In place of calculations or measurements, all entries below give a machine-learned model's estimate of what the named method would yield. Some random noise has been added.

The predicted pair dissociation energy (energy needed to split the neutral pair into isolated neutral defects) for the O monovacancy and the H_O substitutional defect in adjacent positions in the BeO (P63mc) lattice, using estimated HSE06, is about 0.7 eV.
Method: estimated r2SCAN; property: interfacial work of separation; structure: the Cr(110)-on-rock salt-type NaF(001) interface carrying Cl at 0.50 monolayer coverage (remark: not checked against measurements); value: about 0.1 J/m2.
We report the estimated r2SCAN relaxed adhesion energy (work per area to split the interface, minimized over which surface keeps the impurity) for the Cu(111)/MoO2(-101) (tugarinovite structure) interface with 2.5 B atoms per square nanometre (remark: not checked against measurements) as 0.96 J/m².
As for the nearest-neighbour configuration of substitutional C on the O site and substitutional F on the O site in SnO (P4/nmm), the neutral binding energy (referenced to the two isolated neutral defects, positive if pairing is favoured) with estimated HSE06 comes out at 1.6 eV.
Within the estimated HSE06 approximation, the neutral-pair binding energy (positive when the pair is more stable than its separate neutral parts) for the nearest-neighbour configuration of one H atom in an interstitial position and substitutional Ti on the Ge site in Ge takes the value 1.8 eV.
The entry for Bi(0001) in contact with ZrO2(001) (baddeleyite structure) across an interface containing a sheet density of 1.1e15 Cl atoms per cm² (remark: this method failed a lab check: a work of adhesion's change between two substrates) records the estimated r2SCAN+rVV10 relaxed interfacial work of separation as about 0.51 J/m².
In the case of an interstitial Na atom placed at the EuSi2-on-Si(001) interface (remark: an idealized interface), the interfacial segregation energy from estimated r2SCAN is -2.6 eV.
Estimated HSE06 | Cd at a site normally held by Mg with La substituting for Mg as its nearest neighbour in MgO (Fm-3m) | binding energy (energy released when two neutral defects form a neutral pair) | about 0.9 eV
Estimated neutral-pair binding energy (positive when the pair is more stable than its separate neutral parts) for the In-on-Ge substitution in the first coordination shell of Li substituting for Ge in SiGe (estimated HSE06): 1.5 eV.
Within the estimated r2SCAN+rVV10 approximation, the relaxed work of separation for AgMg(110) deposited over an amount of N equivalent to 1.00 ML on rhombohedral MoB2-type MoB2(10-14) (remark: this method has passed no lab check, and failed one on pairs that react) takes the value 2.8 J/m².
For the bulk-to-interface transfer energy (dopant energy at the best interface site minus that in the semiconductor) for the HfMo2/Si(001) interface with Be substituting for Si (remark: an idealized interface), the estimated r2SCAN value is -2.3 eV.
For Zr3Si2 on Ge(111) with Li at an interstitial site at the interface (remark: an idealized interface), estimated r2SCAN gives the segregation energy as -0.8 eV.
Checked the estimated r2SCAN interface segregation energy for an interface between amorphous Al0.6Ti0.4O1.7 and Si(001) containing substitutional As on the Si site (remark: an idealized interface; a learned potential made the glass) and got -0.47 eV.
